Estimates, from a fitted model

Table. ML-estimated high-frequency relative permittivity.
Al0.96In0.04N: 4.25
Ca₆Lu₃P₇: 8.7
Cd₂O₄Ti: 4.55
Br₂Eu: 3.29
Cu₂ZnSn₀.₆₆Ge₀.₃₄Se₄: 8.9
Mg₂O₈W₃ (P6₃mc, hexagonal): 5.3
Ca₃O₁₅S₄Se: 2.61
CdCu2Sn0.89Ge0.11Se4: 9.2